Crystal  Theory  Remark  Predicted Tauc gap [eV]
amorphous Ta2O5–BaO (40.8 mol% Ta2O5, 59.2 mol% BaO)  ML-r2SCAN with HSE06's shift  a learned potential made the glass; this method failed a lab check  5.20